Estimated by a model fitted to DFT

Compound, Theory, Remark, Work of separation [J/m²]
Y2BiO2(103) (I4/mmm) on top of AuSn(0001) (P63/mmc), ML-r²SCAN+rVV10, -, 1.27
C2/m Sc2Si2O7(010) on I-42m Zr3GeO8(101), ML-r²SCAN+rVV10, -, 1.89
NdMg2(111) (Fd-3m) on top of CsBr(110) (Pm-3m), ML-r²SCAN+rVV10, this method failed a lab check: work of separation, 0.43
C2/m Gd3BiO3(20-1) on I4/mmm Rb2HgO2(001), ML-r²SCAN+rVV10, -, 1.01